Estimated by a model fitted to DFT

Calculations on ε-GaSe (0001) with an orthorhombic Ni3B (010) overlayer with ML-predicted r²SCAN+rVV10 (remark: this method failed a lab check: work of separation) yield a work of separation (WoS) of 1.3 J/m^2.

With ML-predicted r²SCAN+rVV10, we obtain for trigonal BaMg2Sb2 (10-11) with a TaN (11-20) (P-62m) overlayer (remark: this method failed a lab check: work of separation) a work of separation (WoS) of 1.04 J/m^2.

With ML-predicted r²SCAN+rVV10, we obtain for cubic NaCl (100) with a cubic Mo3Si (110) overlayer (remark: this method failed a lab check: work of separation) a work of separation (WoS) of 0.73 J/m^2.

Calculations on cubic TiC (100) with a hexagonal NiSb (10-10) overlayer with ML-predicted r²SCAN+rVV10 yield a work of separation (WoS) of 1 J/m^2.

With ML-predicted r²SCAN+rVV10, we obtain for spinel MgSc2S4 (110) with a tetragonal Ga2AsP (112) [zincblende (110)] overlayer a work of separation (WoS) of 0.7 J/m^2.

Calculations on Y(0001) on WO2(100) (tugarinovite structure) with ML-predicted r²SCAN+rVV10 (remark: this method has passed no lab check, and failed one on pairs that react) yield an interfacial cleavage energy of 2.82 J/m^2.

With ML-predicted r²SCAN+rVV10, we obtain for orthorhombic Ca3GeO (121) with an orthorhombic SrSn (001) overlayer (remark: this method failed a lab check: work of separation) a work of separation (WoS) of 1.04 J/m^2.

With ML-predicted r²SCAN+rVV10, we obtain for P41212 TeO2(100) on Pnnm FeSe2(001) a work of separation (WoS) of 0.55 J/m^2.

Calculations on tetragonal MnAl (201) with a tetragonal NbPd3 (001) overlayer with ML-predicted r²SCAN+rVV10 yield a work of separation (WoS) of 4.02 J/m^2.

Calculations on L21 Co2FeAl (100) with a cubic ScAl3 (110) overlayer with ML-predicted r²SCAN+rVV10 yield a work of separation (WoS) of 4.35 J/m^2.

Calculations on rock-salt ThP (100) with a hexagonal Zr (10-11) overlayer with ML-predicted r²SCAN+rVV10 yield a work of separation (WoS) of 2.44 J/m^2.

Calculations on P212121 ZnO2H2(001) on Fm-3m HfO2(110) with ML-predicted r²SCAN+rVV10 yield a work of separation (WoS) of 1.73 J/m^2.